ML estimates (not calculations)

crystal & symmetry & method & spin-splitting coefficient α$_{CB}$ [eV Å] \\
\hline
Bi$_6$MgO$_8$(SeO$_4$)$_2$ & C2 & ML-r2SCAN + SOC & 0.2817 \\
Na$_4$InF$_7$ & P$\bar{1}$ & ML-r2SCAN + SOC & 0.0000 \\